Properties predicted by machine learning for possibly hypothetical materials (not simulated directly):

Bi3Mn on amorphous Al2O3 by ML-r2SCAN (remark: a learned potential made the glass; this method failed a lab check) → effective gate work function φm,eff 4.37 eV
crystalline Mo3Ta on top of a-ZrO2, with 2 interfacial O atoms per nm² by ML-r2SCAN (remark: a learned potential made the glass; this method failed a lab check) → effective gate work function φm,eff 3.95 eV
Ru3V on top of a-HfO2, with 4.5 interfacial O atoms per nm² by ML-r2SCAN (remark: a learned potential made the glass; this method failed a lab check) → effective gate work function φm,eff 4.63 eV
Co3Mo on top of a-Al2O3 by ML-r2SCAN (remark: a learned potential made the glass; this method failed a lab check) → effective gate work function φm,eff 4.33 eV
Ni3Mo on top of a-HfSiO4, with 2 interfacial O atoms per nm² by ML-r2SCAN (remark: a learned potential made the glass; this method failed a lab check) → effective gate work function φm,eff 4.84 eV
largely disordered MgRu on top of a-ZrO2, with 4.5 interfacial O atoms per nm² by ML-r2SCAN (remark: a learned potential made the glass; this method failed a lab check) → effective gate work function φm,eff 3.76 eV
NPt on top of a-ZrO2 by ML-r2SCAN (remark: a learned potential made the glass; this method failed a lab check) → effective gate work function φm,eff 4.53 eV
IrZn on top of a-HfO2 by ML-r2SCAN (remark: a learned potential made the glass; this method failed a lab check) → effective gate work function φm,eff 4.02 eV
BiRu on top of a-Al2O3 by ML-r2SCAN (remark: a learned potential made the glass; this method failed a lab check) → effective gate work function φm,eff 4.23 eV
Ga3Ba on amorphous Al2O3 by ML-r2SCAN (remark: a learned potential made the glass; this method failed a lab check) → effective gate work function φm,eff 3.29 eV
largely disordered Ta3Sr on top of a-HfSiO4 by ML-r2SCAN (remark: a learned potential made the glass; this method failed a lab check) → effective gate work function φm,eff 3.64 eV
crystalline V3ZrN4 on top of a-Al2O3, with 4.5 interfacial O atoms per nm² by ML-r2SCAN (remark: a learned potential made the glass; this method failed a lab check) → effective gate work function φm,eff 5.19 eV
RhV on top of a-ZrO2 by ML-r2SCAN (remark: a learned potential made the glass; this method failed a lab check) → effective gate work function φm,eff 4.19 eV
Hf3Ni on amorphous ZrO2 with 7 O/nm² between them by ML-r2SCAN (remark: a learned potential made the glass; this method failed a lab check) → effective gate work function φm,eff 3.55 eV
PdSc on top of a-ZrO2 by ML-r2SCAN (remark: a learned potential made the glass; this method failed a lab check) → effective gate work function φm,eff 3.63 eV
GaBa on top of a-ZrO2 by ML-r2SCAN (remark: a learned potential made the glass; this method failed a lab check) → effective gate work function φm,eff 3.54 eV